compound  symmetry  method  result
cubic Fe2GaMg  Fm-3m  ML-r²SCAN  Debye sound velocity v_D 2.9 km s⁻¹
orthorhombic Hf2Pd2Rh  Immm  ML-r²SCAN  optical absorption per unit volume of a small spherical particle in water between 400 and 700 nm 13 μm²/μm³
WAu2  I4/mmm  ML-r²SCAN  F_vib(50 K) 19 meV atom⁻¹
rhombohedral CdGaSSb  R3m  ML-DD-r2SCANH with spin-orbit coupling  offset of the lowest direct gap above the band gap computed with DD-r²SCANH 0.00 eV